A fitted model's guesses for possibly hypothetical materials (not calculations)

ML-DD-r2SCANH with spin-orbit coupling predicts that trigonal Sr$_{4}$Ca$_{2}$P$_{3}$N (P3m1) has a predicted band gap E$_{g}$ of 2.1 eV. ML-HSE06 hybrid DFT gives rhombohedral WAl$_{2}$C$_{2}$O (R3m) a predicted band gap E$_{g}$ of 0.2 eV. ML-HSE06 hybrid DFT gives Yb2CdNiSe5 (P1) a predicted band gap E$_{g}$ of 0.7 eV. ML-HSE06 with spin-orbit coupling predicts that SeRh2 (P-6m2) has a predicted band gap E$_{g}$ of 0.0 eV. ML-HSE06 hybrid DFT gives Cu2ZnPbS4 (I-4) a predicted band gap E$_{g}$ of 0.3 eV. ML-HSE06 hybrid DFT predicts that CaAl2Si2O7(OCu)2·Cu2O (Cmcm) has a predicted band gap E$_{g}$ of 3.3 eV. ML-HSE06 hybrid DFT predicts that hexagonal La$_{2}$ZrScRu$_{3}$S$_{3}$ (P$\bar{6}$c2) has a predicted band gap E$_{g}$ of 0.0 eV. ML-DD-r2SCANH with spin-orbit coupling predicts that monoclinic CaCu$_{2}$O$_{3}$ (C2/c) has a predicted band gap E$_{g}$ of 3.2 eV. ML-HSEsol gives tetragonal HfZrTi$_{3}$Zn$_{3}$ (P4/mmm) a predicted band gap E$_{g}$ of 0.0 eV. ML-HSE06 hybrid DFT predicts that tetragonal Zr$_{2}$Pt$_{2}$InSb (I$\bar{4}$2d) has a predicted band gap E$_{g}$ of 1.3 eV. ML-HSE06 hybrid DFT gives tetragonal CsBrSi$_{4}$ (I4$_{1}$/a) a predicted band gap E$_{g}$ of 1.0 eV. ML-HSE06 hybrid DFT predicts that CdAuBr5 (C2/c) has a predicted band gap E$_{g}$ of 1.6 eV.